Approximate values from a learned model for materials that may not exist (not first-principles results):

ML-r2SCAN+rVV10 and r2SCAN run on orthorhombic Ba2MgAs2 [Cmc2_1] finished: e⁻ polaron binding energy = 22 meV
ML-r2SCAN meta-GGA run on tetragonal sodium beryllate [I-42d] finished: e⁻ polaron binding energy = 162 meV
ML-r2SCAN meta-GGA run on rhombohedral LiTbS2 [R-3m] finished: e⁻ polaron binding energy = 76 meV
ML-r2SCAN meta-GGA run on rhombohedral WSi2As4 [R3m] finished: e⁻ polaron binding energy = 0 meV
ML-r2SCAN meta-GGA run on Sr2BrClF2 [P4mm] finished: e⁻ polaron binding energy = 112 meV
ML-r2SCAN+rVV10 and r2SCAN run on monoclinic Cu2BiCo3 [Cc] finished: e⁻ polaron binding energy = 31 meV
ML-r2SCAN meta-GGA run on orthorhombic lutetium tantalate [Cmc2_1] finished: e⁻ polaron binding energy = 281 meV
ML-r2SCAN meta-GGA run on monoclinic Ag2Sc2TeO3 [C2] finished: e⁻ polaron binding energy = 59 meV
ML-r2SCAN meta-GGA run on triclinic Cs5Ga3Cu2Te8 [P-1] finished: e⁻ polaron binding energy = 31 meV
ML-r2SCAN meta-GGA run on orthorhombic MgSn2O5 [Cmcm] finished: e⁻ polaron binding energy = 100 meV
ML-r2SCAN+rVV10 and r2SCAN run on triclinic ZnIn3AsS4 [P1] finished: e⁻ polaron binding energy = 15 meV
ML-r2SCAN meta-GGA run on triclinic Li2InAlSeF3 [P1] finished: e⁻ polaron binding energy = 102 meV
ML-r2SCAN meta-GGA run on orthorhombic Li2(SH)Br [Pnma] finished: e⁻ polaron binding energy = 95 meV
ML-r2SCAN+U run on rhombohedral Ca4NiO6 [R-3c] finished: e⁻ polaron binding energy = 219 meV
ML-r2SCAN meta-GGA run on orthorhombic Li3BaH4 [Cmcm] finished: e⁻ polaron binding energy = 124 meV
ML-r2SCAN meta-GGA run on monoclinic ZrSnSi2O7 [C2] finished: e⁻ polaron binding energy = 263 meV
ML-r2SCAN+rVV10 and r2SCAN run on Mg2GaAgSnS5 [P-3m1] finished: e⁻ polaron binding energy = 40 meV
ML-r2SCAN+rVV10 and r2SCAN run on monoclinic BiSnAlS4 [P2_1] finished: e⁻ polaron binding energy = 45 meV
ML-r2SCAN+rVV10 and r2SCAN run on TlLaS2 [R-3m] finished: e⁻ polaron binding energy = 86 meV
ML-r2SCAN+rVV10 and r2SCAN run on rhombohedral Ba3Al3P5 [R-3c] finished: e⁻ polaron binding energy = 68 meV
ML-r2SCAN meta-GGA run on BaGa2TeO6 [C2/c] finished: e⁻ polaron binding energy = 269 meV
ML-r2SCAN+rVV10 and r2SCAN run on monoclinic MgSnAsP [Cc] finished: e⁻ polaron binding energy = 5 meV
ML-r2SCAN+U+rVV10 and r2SCAN+U run on trigonal cobalt dioxide [P-3m1] finished: e⁻ polaron binding energy = 41 meV
ML-r2SCAN meta-GGA run on rhombohedral YScO4H2 [R-3m] finished: e⁻ polaron binding energy = 262 meV
ML-r2SCAN meta-GGA run on AlSi3N5 [P21/m] finished: e⁻ polaron binding energy = 121 meV
ML-r2SCAN+U run on orthorhombic Ba3Ni2O5 [Immm] finished: e⁻ polaron binding energy = 116 meV
ML-r2SCAN+rVV10 and r2SCAN run on K2TeSe2 [P4/mnc] finished: e⁻ polaron binding energy = 31 meV
ML-r2SCAN+rVV10 and r2SCAN run on cubic SrPbSiS4 [P2_13] finished: e⁻ polaron binding energy = 106 meV
ML-r2SCAN meta-GGA run on orthorhombic Y2Te2S [Cmcm] finished: e⁻ polaron binding energy = 29 meV
ML-r2SCAN+rVV10 and r2SCAN run on monoclinic TiGeSeS2 [C2/m] finished: e⁻ polaron binding energy = 33 meV
ML-r2SCAN+rVV10 and r2SCAN run on SrCaCdSb2 [Cmc21] finished: e⁻ polaron binding energy = 13 meV
ML-r2SCAN+rVV10 and r2SCAN run on orthorhombic NaGaTe2 [Fdd2] finished: e⁻ polaron binding energy = 24 meV